Formula, Theory, Remark, Result
amorphous Sb22Se43Te35, ML-r2SCAN+D3, a learned potential made the glass, predicted E_g excluding tail states 1.0 eV
amorphous Ge40Ta32Te21S7, ML-r2SCAN+D3, a learned potential made the glass, predicted E_g excluding tail states 1.8 eV
amorphous Al17Sb25Se58, ML-r2SCAN+D3, a learned potential made the glass, predicted E_g excluding tail states 1.7 eV
amorphous Ge17S31Sb11Se10Te31, ML-r2SCAN+D3, a learned potential made the glass, predicted E_g excluding tail states 1.4 eV
amorphous Ta0.74Sr0.26O2.11, ML-r²SCAN, a learned potential made the glass, predicted bandgap with tail states 3.8 eV
amorphous Al0.71Si0.17Y0.12O1.585, ML-r²SCAN, a learned potential made the glass, predicted bandgap with tail states 4.3 eV
amorphous Si75Y25 oxide, ML-r²SCAN, a learned potential made the glass, predicted bandgap with tail states 4.8 eV
amorphous As23Ga12Ge19S20Te26, ML-HSE, a learned potential made the glass, predicted E_g excluding tail states 1.7 eV